Machine-learning estimates, not calculations

According to ML-estimated r2SCAN+rVV10, a hexagonal Sc5Si3 (0001)/orthorhombic Sr2PdO3 (001) stack (remark: this method failed a lab check: work of separation) has a work of separation of 1.9 J m⁻². According to ML-estimated r2SCAN+rVV10, a tetragonal Ta2Si (112)/tetragonal FeNi (101) stack has a work of separation of 4.4 J m⁻². According to ML-estimated r2SCAN+rVV10, a hexagonal Tc (0001)/TiO2 (110) [P42/mnm] stack (remark: this method failed a lab check: work of separation) has a work of separation of 1.7 J m⁻². According to ML-estimated r2SCAN+rVV10, P6/mmm BaAg5(10-10) on R3m GeTe(11-20) (remark: this method failed a lab check: work of separation) has a work of separation of 1.2 J m⁻². According to ML-estimated r2SCAN+rVV10, a hexagonal NiSb (0001)/hexagonal NbB2 (11-20) stack has a work of separation of 3.7 J m⁻². According to ML-estimated r2SCAN+rVV10, a hexagonal LaZn5 (10-10)/tetragonal MnPt (001) stack has a work of separation of 3.3 J m⁻².